ML-r²SCAN gives Mo3Ta deposited on a-HfSiO4 (remark: a learned potential made the glass) an unrelaxed W_sep of 1.87 J m⁻².
an ML model of a dielectric-dependent hybrid + spin-orbit coupling gives a SrTi0.25Sn0.75O3/CaSn0.75Hf0.25O3 heterostructure grown on SrHf0.5Sn0.5O3(001) (remark: this method failed a lab check) a conduction band discontinuity ΔEc (positive if higher in CaHf0.25Sn0.75O3) of 0.02 eV.
ML-HSE06 gives amorphous Si$_{0.46}$Ga$_{0.37}$Sr$_{0.17}$O$_{1.28}$N$_{0.24}$ (remark: a learned potential made the glass) a predicted band gap including tail states of 4.15 eV.
ML-r²SCAN predicts that NiSi2 on c-BN(110) has an interfacial energy of 3.53 J m⁻².
ML-r²SCAN+U predicts that Sr16RuSi7O32 (P1) has a formation enthalpy of -3.23 eV per atom.
ML-r²SCAN+rVV10 gives Ba and Bi on each other's sites in FeBiBa2S5 (Pnma, no. 62) (charge: 0) a formation energy of a pair of neighbouring anti-site defects of 1.41 eV.
ML-DD-RSH-CAM predicts that the point defect C_{O} in PdGeO4 (C2/m, no. 12) (remark: further charges may be stable) has a (+1/0) donor level above the valence band of 2.08 eV.
ML-r²SCAN+rVV10 with HSE06 band edges predicts that P63/mmc Cr2AlC(0001) on a F-43m ScPdSb(100) substrate (remark: this method failed a lab check) has an n-type SBH of 0.50 eV.
ML-HSE06 + spin-orbit coupling gives InAs/In0.875Al0.125As0.4375P0.5625 on GaAs(001) (remark: this method failed a lab check) a valence band discontinuity ΔEv (positive if higher in InAs) of 0.43 eV.
ML-GGA-PBEsol predicts that BiSnBe2Yb2Ra2 (R3m, no. 160) has a formation enthalpy of -0.35 eV per atom.
ML-r²SCAN predicts that Y5Ge3 on InGaP2(110) has an interfacial energy of -1.04 J m⁻².
ML-HSE06+D3 predicts that Sn4Ni4Cd2ZrSe6S6 (P-4, no. 81) has a formation enthalpy of -0.60 eV per atom.
ML-r²SCAN gives the interface between HfGe2 and 6H-SiC(000-1) an interfacial energy of 1.45 J m⁻².
ML-r²SCAN+rVV10 gives Pnnm FeSe2(010) on P3221 SiO2(10-10) (remark: this method failed a lab check) a work of separation of 1.56 J m⁻².
ML-r²SCAN+rVV10 with HSE06 band edges predicts that 1L antimonene/NbN(100) (remark: this method failed a lab check) has an n-type SBH of 0.53 eV.
ML-r²SCAN+rVV10 gives amorphous Si17P26Se57 (remark: a learned potential made the glass) a formation energy per atom of -0.19 eV per atom.
ML-HSE06 gives Sn2UNa2S6 (C2/m, no. 12) a high-frequency dielectric constant ε∞ of 7.17.
ML-r²SCAN+rVV10 predicts that a (0001) slab of Bi2Ge3Te6 (R-3m, no. 166) has an ionization potential of 5.04 eV.
ML-HSE06 on a learned potential's paths gives migration of the Ta vacancy in TaNdLaLiO6 (P-1, no. 2) (ion charge: 3, path: the easiest) an Em of 2.85 eV.
ML-r²SCAN+rVV10 gives Sn2K2Se3 (Pm, no. 6) an average electron effective mass of 0.46 m₀.
ML-r²SCAN+rVV10 gives CrSbS3 (P21/m, no. 11) a B0 of 38.8 GPa.
ML-HSE06 gives amorphous Si10As18Te31Se41 (remark: a learned potential made the glass) a predicted band gap excluding tail states of 1.84 eV.
ML-r²SCAN with HSE06 band edges gives the interface between CuAl and BeTe(001) (remark: this method failed a lab check) an n-type SBH of 1.61 eV.
ML-r²SCAN predicts that Mn4MgSe5 (P3m1, no. 156) has an average electron effective mass of 2.55 m₀.
ML-r²SCANh predicts that Mo2Mn3CN6 (Ama2, no. 40) has a predicted energy gap of 0.41 eV.
ML-r²SCAN predicts that Rh5Y4Sr (P4/mmm, no. 123) has a modulus of elasticity in shear of 35.9 GPa.
ML-r²SCAN gives a (010) slab of PtAgSbSe2 (Cmc21, no. 36) a γ_surf of 0.39 J m⁻².
ML-r²SCAN+rVV10 predicts that ReBa (Pm-3m, no. 221) has a B0 of 36.5 GPa.
ML-HSE06 predicts that V3Nb3Sb2Te6Se6 (P1, no. 1) has a predicted energy gap of 0.52 eV.
ML-r²SCANh predicts that thermessaite (K2AlSO4F3) has a formation enthalpy of -2.76 eV per atom.
ML-r²SCAN predicts that V2TeSe6 (P21/c, no. 14) has a modulus of elasticity in shear of 14.4 GPa.
ML-r²SCAN+rVV10 predicts that amorphous Hf0.81Y0.11Ge0.08O0.952N0.662 (remark: a learned potential made the glass) has a formation energy per atom of -2.77 eV per atom.